Surrogate-model predictions

According to ML-estimated HSE06, the complex formed by an aluminum-on-silicon substitution and the nitrogen interstitial in 4H-silicon carbide (remark: shallow levels aren't counted) has a (2+/+) charge transition level above the VBM of 0.15 eV.
At the ML-predicted HSE06 level, the complex formed by a sodium-on-aluminum substitution and an antimony-on-aluminum substitution in corundum (alumina) shows an association energy for Na_Al[2-] + Sb_Al[2+] ⇌ (Na_Al–Sb_Al)[0] (positive if bound) of 2.02 eV.
According to ML-r2SCAN, V_Ti-mediated S_Ti diffusion in rock salt titanium nitride [Fm-3m] has a migration barrier of 4.01 eV.
According to ML-HSE06, the complex formed by a tungsten-on-molybdenum substitution and a zinc-on-molybdenum substitution in molybdenite (molybdenum disulfide) [P63/mmc] has an association energy for neutral pair from neutral constituents (positive if bound) of -0.02 eV.
According to ML-HSE06, interstitial Be next to interstitial F in monoclinic HfO2 [P21/c] (remark: shallow levels aren't counted) has a (2+/+) charge transition level above the VBM of 0.58 eV.
At the estimated HSE06 level, Ca on W's site next to F on S's site in 2H-WS2 [P63/mmc] shows an association energy for Ca_W[-] + F_S[+] ⇌ (Ca_W–F_S)[0] (positive if bound) of 2.09 eV.
According to estimated HSE06, the complex formed by an arsenic-on-oxygen substitution and a niobium-on-lanthanum substitution in hexagonal lanthanum oxide [P-3m1] (remark: shallow levels aren't counted) has a (3+/+) charge transition level above the VBM of 2.26 eV.
At the ML-predicted r2SCAN level, diffusion of interstitial iron in rhombohedral lanthanum aluminate [R-3c] (triply positive) shows a migration barrier of 1.6 eV.
At the ML-HSE06 level, C on N's site next to Si on B's site in h-BN [P63/mmc] shows an association energy for C_N[-] + Si_B[0] ⇌ (C_N–Si_B)[-] (positive if bound) of 0.46 eV.
At the ML-predicted HSE06 level, diffusion of interstitial molybdenum in wurtzite aluminum nitride [P63mc] (net charge 0) shows a migration barrier of 2.25 eV.
According to ML-HSE06, Au on Si's site next to Zn on Si's site in diamond cubic Si [Fd-3m] has an association energy for neutral pair from neutral constituents (positive if bound) of 1.68 eV.
At the ML-estimated HSE06 level, the complex formed by an aluminum-on-hafnium substitution and an yttrium-on-hafnium substitution in hafnium silicate [I41/amd] shows an association energy for Al_Hf[0] + Y_Hf[-] ⇌ (Al_Hf–Y_Hf)[-] (positive if bound) of 0.23 eV.